{"compound": "a-SiHfMgON (30.3 at.% Si, 8.7 at.% Hf, 4.3 at.% Mg, 5.7 at.% O and 51 at.% N)", "method": "ML-r2SCAN+rVV10", "remark": "a learned potential made the glass", "Young's modulus [GPa]": 205}
{"compound": "Ni4B3 on Si(111), with segregated Sb", "method": "ML-r²SCAN", "interface energy [J/m²]": 0.71}